Estimates from a network trained on simulations

SiMgOxNy glass (Si:Mg = 63:37, O:N = 52:48) by ML-r²SCAN with HSE06's shift (remark: a learned potential made the glass; this method failed a lab check) → predicted Tauc optical gap 5.0 eV
K0.14Sb0.24Te0.62 glass by ML-r²SCAN with HSE06's shift (remark: a learned potential made the glass; this method failed a lab check) → predicted Tauc optical gap 0.8 eV